Rough figures, taken from calculations and perturbed at random

According to approximate hybrid DFT (HSE06), Mg on Ga's site next to Sn on Ga's site in zinc-blende GaAs (space group F-43m) has a binding energy E_b (positive = bound) for neutral defects of 1.19 eV.
According to approximate hybrid DFT (HSE06), the Ta-Sc pair (Ta_Hf–Sc_Hf) in monoclinic hafnium(IV) oxide (space group P2₁/c) has a binding energy E_b (positive = bound) for Sc_Hf⁰ + Ta_Hf⁺¹ → (Sc_Hf-Ta_Hf)⁺¹ of 0.41 eV.
According to approximate hybrid DFT (HSE06), N on C's site next to a vacancy of Si in 3C-SiC (space group F-43m) (remark: v_Si(+1) can rearrange into a lower defect; v_Si can rearrange into a lower defect) has a binding energy E_b (positive = bound) for p-type limit, E_F = E_v of 0.28 eV.
At the approximate hybrid DFT (HSE06) level, the vacancy-vacancy pair (V_O–V_O) in zircon-type hafnium(IV) silicate shows a binding energy E_b (positive = bound) for neutral defects of 0.03 eV.
At the approximate hybrid DFT (HSE06) level, the Al-Al pair (Al_Ge–Al_Ge) in α-quartz germanium(IV) oxide (space group P3₁21) shows a binding energy E_b (positive = bound) for Al_Ge⁻¹ + Al_Ge⁻¹ → (Al_Ge-Al_Ge)⁻² of -1.14 eV.
According to approximate hybrid DFT (HSE06), B on Si's site next to N on O's site in Si2N2O (space group Cmc21) has a binding energy E_b (positive = bound) for B_Si⁰ + N_O⁰ → (B_Si-N_O)⁰ of 1.16 eV.
According to approximate hybrid DFT (HSE06), the Si-Ca pair (Si_Al–Ca_Al) in α-aluminum(III) oxide (space group R3̄c) (remark: some electrons of Ca_Al–Si_Al(-4) may be the host's own; the host may rearrange around Ca_Al–Si_Al(-4); some electrons of Si_Al(-3) may be the host's own) has a binding energy E_b (positive = bound) for Ca_Al⁻¹ + Si_Al⁻³ → (Ca_Al-Si_Al)⁻⁴ of -0.43 eV.
At the approximate hybrid DFT (HSE06) level, the Zr-As pair (Zr_Si–As_Si) in quartz (silicon(IV) oxide) (space group P3₂21) (remark: the host may rearrange around As_Si–Zr_Si(-1)) shows a binding energy E_b (positive = bound) for As_Si⁻¹ + Zr_Si⁰ → (As_Si-Zr_Si)⁻¹ of 0.97 eV.